Surrogate-model predictions

At the surrogate r²SCAN+rVV10 level, Hf3Si2 (110) [P4/mbm] grown on AgScO2 (0001) [R-3m] (remark: this method failed a lab check: work of separation) shows a work of separation of 3.51 J/m². According to surrogate r²SCAN+rVV10, Th3N4 (01-15) [R-3m] grown on CoF2 (100) [P42/mnm] has a work of separation of 1.88 J/m². At the surrogate r²SCAN+rVV10 level, the TiAl (101)–B-ended TaB2 (0001) interface (remark: this method has passed no lab check, and failed one on pairs that react) shows a work of separation of 4.16 J/m². According to surrogate r²SCAN+rVV10, Ni (111) [Fm-3m] grown on Au (100) [Fm-3m] has a work of separation of 3.26 J/m². According to surrogate r²SCAN+rVV10, Ce(111) on B-ended MgB2(0001) (aluminium diboride structure) (remark: this method has passed no lab check, and failed one on pairs that react) has a work of separation of 5.4 J/m². At the surrogate r²SCAN+rVV10 level, Fm-3m Pd(110) on Pnma SrTa2O6(100) (remark: this method failed a lab check: work of separation) shows a work of separation of 1.23 J/m². At the surrogate r²SCAN+rVV10 level, Cu3Au (110) [Pm-3m] grown on SnSe (100) [Pnma] (remark: this method failed a lab check: work of separation) shows a work of separation of 1.22 J/m². At the surrogate r²SCAN+rVV10 level, NbSe2 (0001) [P63/mmc] grown on YTaO4 (010) [P2/c] (remark: this method failed a lab check: work of separation) shows a work of separation of 0.3 J/m². According to surrogate r²SCAN+rVV10, Fdd2 Y3Ge5(001) on I41/amd Mo2N(100) has a work of separation of 3.1 J/m². At the surrogate r²SCAN+rVV10 level, Pm-3m Sr3BiN(100) on R-3 MgTiO3(01-12) shows a work of separation of 1.89 J/m². According to surrogate r²SCAN+rVV10, TiAl3 (001) [I4/mmm] grown on SrNbO3 (010) [Pnma] has a work of separation of 2.54 J/m². At the surrogate r²SCAN+rVV10 level, Hf3Si2 (110) [P4/mbm] grown on Sc4C3 (110) [I-43d] (remark: this method failed a lab check: work of separation) shows a work of separation of 3.53 J/m². At the surrogate r²SCAN+rVV10 level, Pnma BaCu2Se2(001) on R-3m RbHoO2(10-14) shows a work of separation of 0.94 J/m². According to surrogate r²SCAN+rVV10, MgAg (100) [Pm-3m] grown on Zr3GeO8 (001) [I-42m] (remark: this method failed a lab check: work of separation) has a work of separation of 1.49 J/m². At the surrogate r²SCAN+rVV10 level, TaB2 (10-11) [P6/mmm] grown on MoS2 (0001) [P63/mmc] (remark: this method failed a lab check: work of separation) shows a work of separation of 0.48 J/m². According to surrogate r²SCAN+rVV10, WB2 (0001) [P63/mmc] grown on C (110) [Fd-3m] (remark: this method failed a lab check: work of separation) has a work of separation of 6.19 J/m². At the surrogate r²SCAN+rVV10 level, TiAl3 (112) [I4/mmm] grown on NaAlF4 (010) [Cmcm] (remark: this method failed a lab check: work of separation) shows a work of separation of 0.25 J/m². At the surrogate r²SCAN+rVV10 level, P4/mmm TiAlN2(001) [rock salt (100)] on P213 FeSi(100) (remark: this method failed a lab check: work of separation) shows a work of separation of 3.82 J/m². According to surrogate r²SCAN+rVV10, Pa-3 RuTe2(110) on Pnnm In4Te3(010) has a work of separation of 0.74 J/m². At the surrogate r²SCAN+rVV10 level, Pnma NiSi(001) on I4/mmm VNi3(112) shows a work of separation of 4.17 J/m². According to surrogate r²SCAN+rVV10, R-3c TeO3(01-12) on P41212 SiO2(001) has a work of separation of 3.32 J/m². At the surrogate r²SCAN+rVV10 level, WB (001) [I41/amd] grown on HoS (100) [Fm-3m] shows a work of separation of 2.01 J/m². According to surrogate r²SCAN+rVV10, Ag (111) [Fm-3m] grown on HoTl (111) [Pm-3m] has a work of separation of 1.81 J/m². According to surrogate r²SCAN+rVV10, Pm-3m RuAl(110) on P-6m2 MoP(10-10) has a work of separation of 3.73 J/m².